Surrogate-model predictions for real and hypothetical materials (not calculations)

Within ML-r2SCAN+U+rVV10, trigonal Cs2TiHgCl6 in No. 164 (remark: without LO-TO splitting) is found to have a maximum zone-center phonon frequency (no LO-TO splitting) of 341 cm-1.